Estimates, from a fitted model

# ML-estimated bulk modulus [GPa]; ML-estimated Debye temperature [K]; ML-estimated melting point [K]; ML-estimated volume per atom [Å³/atom]; ML-estimated room-temperature thermal conductivity [W/(m K)]
Bi₂SeS₂, 43.2, 191, 988, 26, 1.0
SmBr₃O₉, 37.2, 255, 678, 15.4, 1.4
SrBr₀.₈Cl₀.₂F, 52, 261, 1228, 21, 1.3
Ba2ZnTeO6, 134, 382, 1838, 13.6, 3.1
C6H6O5Sb3, 13.3, 223, 526, 12.8, 2.5
Ag₈TbKGeTe₈, 35.3, 142, 1015, 28, 0.26
Ba₂La₀.₀₄Y₀.₉₆Cu₃O₆.₈₅, 110, 398, 1639, 13.4, 5.6
Sc₀.₉Ti₀.₁, 59, 343, 1564, 24, 8